Predictions of a model fitted to DFT for possibly hypothetical materials (not calculations)

1. cubic FeNi₃(111) grown on monoclinic niobium pentoxide (100): ML-r2SCAN+rVV10 (remark: this method failed a lab check) work of separation 1.51 J/m²
2. P4/mmm TaRu(101) on P-4m2 CdZnTe2(001) [zincblende (100)]: ML-r2SCAN+rVV10 (remark: this method failed a lab check) work of separation 1.74 J/m²
3. Fd-3m ZnGa2O4(111) on R-3m Ba3V2O8(0001): ML-r2SCAN+rVV10 (remark: this method failed a lab check) work of separation 2.14 J/m²
4. tetragonal FeNi(100) grown on hexagonal hafnium(0001): ML-r2SCAN+rVV10 (remark: this method failed a lab check) work of separation 4.80 J/m²